Crystal; Space group; System; Method; Remark; Result
ZnP₂S₆; C2/c, #15; F atom occupying a S lattice site, in the growth environment that most promotes this defect; ML-r²SCAN with HSE06 band edges; further charges may be stable; defect formation energy at mid-gap 1.17 eV
P-3m1 SrMg2Sb2(0001) on P42/mnm NiF2(110), fit 2; -; -; ML-r²SCAN+rVV10 with HSE06 band edges; -; valence band offset of the film with respect to the substrate 3.90 eV
MgRhZn6; P6/mmm; (11-20) surface; ML-r2SCAN meta-GGA; -; electron work function 4.16 eV
Tl₂InGaSe₄ (thallium indium gallium selenide); P2₁/m, #11; -; ML-r²SCAN+rVV10; -; bulk modulus 33.0 GPa
RaCe2MnS5; I4/mcm; -; ML-G0W0 with spin-orbit coupling; -; estimated energy band gap 1.86 eV
CdAl2Te4; Amm2; temperature: 300; ML-r²SCAN+rVV10; -; directionally averaged lattice thermal conductivity κl at 300 K for a monoisotopic composition (Peierls–Boltzmann equation, r2SCAN) 3.5 W/m-K
H18C18S2BrN4; P-1; -; ML-r²SCAN+rVV10; -; bulk modulus 12.5 GPa
TlAl₃As₄ (thallium aluminum arsenide); I4̄2m, #121; -; ML-HSE06 hybrid DFT; -; estimated energy band gap 1.59 eV
Cs₂MgSnTe₄ (cesium magnesium tin telluride); Fddd, #70; (111) facet; ML-r²SCAN+rVV10; -; surface energy per unit area 0.21 J m⁻²
SrNd₄Al₄TiO₁₅; Pmma, #51; -; ML-r2SCAN meta-GGA; -; me* 2.08 mₑ
P-3m1 SnS2(0001) on P63/mmc NiSb(10-10), fit 2; -; -; ML-r²SCAN+rVV10; this method failed a lab check; work of separation 0.29 J m⁻²
Pt(001)/Ti-terminated Ti₂GaC(0001); -; -; ML-r²SCAN+rVV10; this method failed a lab check; work of separation 6.39 J m⁻²
Cu(110)/single-layer BiOBr junction; -; -; ML-r²SCAN+rVV10; -; rigid work of separation 0.55 J m⁻²
BaSe; Fm-3m; (110) surface, from the bulk band edges; ML-r²SCAN+rVV10; -; valence band maximum below the vacuum level 4.62 eV
Bi₃O₂Se₃; I4/mmm, #139; (114) facet, from the bulk band edges; ML-r²SCAN+rVV10; -; valence band maximum below the vacuum level 4.75 eV
PtSb electrode on a-HfSiO₄; -; -; ML-r2SCAN meta-GGA; a learned potential made the glass; unrelaxed work of adhesion 0.10 J m⁻²
Ti3TaC2; R-3m; -; ML-r2SCAN meta-GGA; -; bulk modulus 171 GPa
intermetallic Hf₆Ru₅Al; Immm, #71; -; ML-r2SCAN meta-GGA; -; estimated energy band gap 0.00 eV
GaAl₂P₃ (gallium aluminum phosphide); P3m1, #156; temperature: 300; ML-r²SCAN+rVV10; -; directionally averaged lattice thermal conductivity κl at 300 K for a monoisotopic composition (Peierls–Boltzmann equation, r2SCAN) 56 W/m-K
TiCo₂ on Ga₂AsP(001); -; -; ML-r²SCAN with HSE06 band edges; this method failed a lab check; n-type Schottky barrier height 0.94 eV
GeS; P4₂/mnm, #136; -; ML-r2SCAN meta-GGA; -; hole effective mass mp* 0.267 mₑ
CaSnF₆(011̄2)/SiO₂(100) [P4₁2₁2] junction; -; -; ML-r²SCAN+rVV10 with HSE06 band edges; -; valence band offset of the film with respect to the substrate -1.62 eV
KMgF₃(100)/KLuS₂(101̄4) junction; -; -; ML-r²SCAN+rVV10 with HSE06 band edges; -; valence band offset of the film with respect to the substrate -4.81 eV
NbS on GaAs(110); -; -; ML-r²SCAN with HSE06 band edges; this method failed a lab check; n-type Schottky barrier height 0.69 eV
intermetallic Co₈Pt; Cmcm, #63; -; ML-r2SCAN meta-GGA; -; ρ(300 K) 4.7 μΩ-cm
OsAs (osmium arsenide); P6₃/mmc, #194; -; ML-r2SCAN meta-GGA; -; plasma energy ħω_p 5.63 eV
SrAg₂S₂ (strontium silver sulfide); P3̄m1, #164; La atom occupying a Sr lattice site; ML-HSE06 hybrid DFT; further charges may be stable; (0/+) CTL above the VBM 1.93 eV
Ti6InB2As9; C2/m; (010) surface; ML-r2SCAN meta-GGA; -; E_ads(H) from r2SCAN -0.35 eV
BaSr₂Sn₂PbS₉; Pnma, #62; -; ML-r²SCAN+rVV10; -; estimated energy band gap 0.95 eV
Li6PbZn2O6; R-3; -; ML-r2SCAN meta-GGA; -; modulus of rigidity (G) 51 GPa
SiScON glass (22.7 at.% Si, 17.2 at.% Sc, 37.9 at.% O and 22.2 at.% N); -; -; an ML model of a learned potential; -; density 3.17 g/cm^3
6H SiC(0001)B contacted by TmTl(110); -; -; ML-r²SCAN+rVV10 with HSE06 band edges; "this method failed a lab check; 4f levels left out"; n-type Schottky barrier height 1.08 eV